Surrogate-model predictions

* tetragonal TiAl(101)/orthorhombic OsAs₂(010) interface: estimated r2SCAN+rVV10 (remark: this method failed a lab check: work of separation) work of interfacial separation 2.9 J m⁻²
* kagome CoSn(101̄0)/orthorhombic MgB₄(001) interface: estimated r2SCAN+rVV10 (remark: this method failed a lab check: work of separation) work of interfacial separation 3.2 J m⁻²
* P63/mmc ZrNi3(0001) on Pm-3m PrHg(111): estimated r2SCAN+rVV10 work of interfacial separation 2.8 J m⁻²
* hexagonal NbN(101̄1)/hexagonal Hf(0001) interface: estimated r2SCAN+rVV10 work of interfacial separation 4.1 J m⁻²
* Imm2 Cu2SnTe3(121) on P21/c MoO2(10-1): estimated r2SCAN+rVV10 work of interfacial separation 0.8 J m⁻²
* Fm-3m Pt(100) on I41/amd Mo2N(101): estimated r2SCAN+rVV10 work of interfacial separation 5.5 J m⁻²
* fcc Ag(110)/tetragonal CdGeAs₂(101) interface: estimated r2SCAN+rVV10 (remark: this method failed a lab check: work of separation) work of interfacial separation 1.2 J m⁻²
* α-MoGe₂(001)/cubic SnF₃(111) interface: estimated r2SCAN+rVV10 (remark: this method failed a lab check: work of separation) work of interfacial separation 1.4 J m⁻²
* orthorhombic FeAl₃Si₂(001)/tetragonal Y₂BiO₂(001) interface: estimated r2SCAN+rVV10 work of interfacial separation 2.4 J m⁻²
* Pnnm Pd2B(110) on I4/mmm TiH2(112): estimated r2SCAN+rVV10 work of interfacial separation 2.4 J m⁻²
* hexagonal Pt₂B(101̄0)/orthorhombic Ag₃Sn(100) interface: estimated r2SCAN+rVV10 work of interfacial separation 2.3 J m⁻²
* cubic LuS(100)/rhombohedral Ti₈C₅(011̄2) interface: estimated r2SCAN+rVV10 work of interfacial separation 1.7 J m⁻²
* D0a TaNi₃(010)/NaTl-type LiGa(110) interface: estimated r2SCAN+rVV10 work of interfacial separation 3.2 J m⁻²
* tetragonal TiAl₃(001)/rhombohedral RbLuS₂(0001) interface: estimated r2SCAN+rVV10 (remark: this method failed a lab check: work of separation) work of interfacial separation 0.4 J m⁻²
* Fm-3m Ir(111) on P63/mmc PdTe(0001): estimated r2SCAN+rVV10 work of interfacial separation 3 J m⁻²
* CaO(001) with a K(110) overlayer: estimated r2SCAN+rVV10 (remark: this method failed a lab check: a work of adhesion's change between two substrates) work of separation (WoS) 0.3 J m⁻²